A fitted model's guesses for known or invented materials

Task: estimate the ML-r²SCAN result for Hg1 S10 Sc4 Y2 in R32, rhombohedral.
Answer: electronic part of the relative permittivity (ε$_{el}$) 7.06

Q: What does ML-r2SCAN+rVV10 give for a-Hf$_{0.5}$P$_{0.29}$Ta$_{0.21}$O$_{x}$N$_{y}$ (N/(N+O) = 0.42) (remark: a learned potential made the glass)?
A: The formation energy E$_{f}$ is -2.40 eV per atom.

Task: estimate the ML-r2SCAN+rVV10 result for Pt (111)/YAlO$_{3}$ (010) (remark: this method failed a lab check).
Answer: work of separation 1.87 J/m^2

Q: What does ML-r²SCAN give for amorphous Si39Te45S16 (remark: a learned potential made the glass)?
A: The low-frequency dielectric constant is 8.9.

Task: estimate the ML model of a learned potential result for a-Ge$_{8}$S$_{77}$Sb$_{15}$.
Answer: mass per unit volume 2.92 g/cm³

Task: estimate the ML-r2SCAN+rVV10 result for Bi4In2Te9 in P-3c1.
Answer: average lattice thermal conductivity κ$_{L}$ at 300 K without isotope scattering (Boltzmann transport equation, r2SCAN) 0.65 W m-1 K-1

Q: What does ML-r²SCAN give for Pa2 Te1 in P4/nmm, tetragonal (remark: without LO-TO splitting)?
A: The highest optical phonon frequency at Γ is 145 cm-1.

Task: estimate the ML model of a dielectric-dependent hybrid with spin–orbit coupling result for KTaO3/Sr0.5Ca0.5Zr0.75Ti0.25O3 on CaZrO3(001) (remark: this method failed a lab check).
Answer: ΔE$_{v}$ (KTaO$_{3}$ relative to Sr$_{0.5}$Ca$_{0.5}$Zr$_{0.75}$Ti$_{0.25}$O$_{3}$) 0.24 eV

Q: What does ML-r2SCAN+rVV10 with HSE06 band edges give for the GaSe (0001) [P6$_{3}$/mmc]/orthorhombic CaPtO$_{3}$ (010) interface, coincidence cell 2?
A: The ΔE$_{v}$ (GaSe relative to CaPtO$_{3}$) is -0.52 eV.

Task: estimate the ML-r2SCAN+rVV10 result for a-Al$_{0.55}$Si$_{0.45}$O$_{x}$N$_{y}$ (N/(N+O) = 0.34) (remark: a learned potential made the glass).
Answer: density (d) 2.94 g/cm³

Q: What does an ML model of a dielectric-dependent hybrid with spin–orbit coupling give for the BaSnO$_{3}$/Bi$_{0.5}$Y$_{0.5}$GaO$_{3}$ heterojunction, pseudomorphic on SrTi$_{0.25}$Ge$_{0.75}$O$_{3}$(001) (remark: this method failed a lab check)?
A: The ΔE$_{c}$ (Y$_{0.5}$Bi$_{0.5}$GaO$_{3}$ relative to BaSnO$_{3}$) is 2.14 eV.

Task: estimate the ML-r2SCAN+rVV10 result for AgScSe2 in I-42d.
Answer: formation enthalpy -1.10 eV per atom

Task: estimate the ML-r2SCAN+rVV10 result for a-Sn$_{0.44}$In$_{0.42}$Ga$_{0.14}$O$_{1.72}$ (remark: a learned potential made the glass).
Answer: density (d) 6.58 g/cm³

Q: What does ML-HSE give for the (211) strontium monotelluride surface in Pm$\bar{3}$m, cubic (from the bulk band edges)?
A: The IP is 4.15 eV.

Q: What does ML-r2SCAN+U give for manganese(II) orthovanadate in P4$_{3}$32, cubic?
A: The m$_{e}$* is 8.7 mₑ.

Q: What does ML-RPBE give for the (10-1) surface of La2NiCu in P21/m?
A: The OOH adsorption energy using the revised PBE functional of Hammer, Hansen and Nørskov is 1.77 eV.